amorphous As29Te46S25 by ML-r2SCAN+D3 (remark: a learned potential made the glass) -> formation energy 0.0 eV/atom
SrZr3N4 (space group R-3m), (0001) surface by ML-r2SCAN -> work function 3.2 eV
NiAs contact on diamond(111) by ML-r2SCAN with HSE06 band edges (remark: this method failed a lab check) -> electron barrier 4.2 eV
WPtGe (space group Pnma), W and Pt on each other's sites, charge: 0 by ML-r2SCAN -> energy to exchange two nearby atoms 1.5 eV
Na₂Ag₂NiCo₂W₂O₁₁ (space group C2) by ML-r2SCAN+U -> formation energy -1.6 eV per atom
NaHf₂CdMo₂O₉ (space group Cmc2₁), Cd and Hf on each other's sites, charge: 0 by ML-r2SCAN -> energy to exchange two nearby atoms 1.5 eV
YTa₂O₅N (space group Pc) by ML-r2SCAN+rVV10 -> formation energy -3.1 eV per atom
In₀.₉₂La₀.₀₈O₀.₁₂N₀.₉₂ glass by ML-r2SCAN+rVV10 (remark: a learned potential made the glass) -> formation energy -0.5 eV/atom
P63/mmc Hf2S(10-12) on P-3m1 La2O2Se(0001) by ML-r2SCAN+rVV10 (remark: this method failed a lab check) -> work of separation 2.0 J/m²
W, dilute Ir solute by ML-r2SCAN -> heat of solution from its element 0.7 eV
C₆H₁₆MgO₈ (space group P2₁/c) by ML-r2SCAN+rVV10 -> shear modulus 10 GPa
Rb₂CdGeS₄ (space group I4̄) by ML-r2SCAN+rVV10 -> mean lattice thermal conductivity with one isotope of each element at 300 K by the Boltzmann equation in r2SCAN 0.6 W/(m K)
(1 0 0) TiMn₃RuP₄ surface (space group P1̄) by ML-RPBE -> adsorption energy of H by RPBE -0.3 eV
(101̄1) NbBr₂ surface (space group P6/mmm) by ML-RPBE -> adsorption energy of H by RPBE 0.3 eV
SrRh₂O₄ (space group P2/m) by ML-HSE06 -> estimated band gap 3.0 eV
1T'-MoTe₂(001)/CuGaTe₂(110) interface by ML-r2SCAN+rVV10 with HSE06 band edges (remark: this method failed a lab check) -> electron barrier 0.9 eV